These calculated values have been blurred a little, so none is exact

orthorhombic hafnium oxide [#29], fluorine–scandium complex (FO–ScHf) | approximate HSE06 | association energy (F_O^1+ + Sc_Hf^0 ⇌ (F_O–Sc_Hf)^1+, isolated defects minus complex): 0.67 eV